Estimates, from a fitted model

For each compound: ML-estimated volume per atom [Å^3]; ML-estimated heat of formation [eV per atom]; ML-estimated polycrystalline Young's modulus [GPa]; ML-estimated thermal conductivity [W m⁻¹ K⁻¹]; ML-estimated volume modulus [GPa]
GaAs0.99N0.01 (F-43m) | 23 -0.40 112 21.9 74
NaPb2.55Bi0.45 | 29 -0.19 26.1 13.7 31.8
RbP$_{2}$H$_{5}$O$_{6}$ | 12.5 -1.6 25.1 1.80 18.9
EuFFeSb | 19.9 -1.8 73 2.29 52
Ca$_{3}$Si$_{9}$Mn$_{36}$C | 13.4 -0.26 184 3.47 117
CeAsIr | 20 -1.1 127 2.04 114
WH$_{5}$C$_{3}$Cl$_{4}$Se$_{3}$ | 17.7 -0.25 18.1 1.88 13.1
Eu0.95Cr0.05Co2As2 (I4/mmm) | 17.2 -0.68 103 9.9 49.1
CdH$_{4}$K$_{2}$O$_{10}$S$_{2}$ | 12.1 -1.6 40.3 1.12 29.5
P$_{6}$Li$_{3}$O$_{13}$ | 12.7 -2.3 45.4 3.16 27.6
BrH$_{11}$O$_{2}$STi$_{5}$ (P$\bar{1}$, no. 2) | 9.7 -0.9 80 2.48 50.0
Gd$_{3.38}$Sc$_{0.62}$S$_{6}$ | 22 -2.3 92 1.22 83
As4K2O12Sr | 15.6 -1.9 64 1.85 46.2
Na$_{4}$SeO$_{5}$ | 12.5 -1.7 76 2.32 55
TiBi$_{8}$AuBr$_{9}$ | 32 -0.62 26.2 0.361 25.9
Ba$_{2}$H$_{3}$FO$_{3}$ | 13.8 -2.3 44.2 1.81 37.3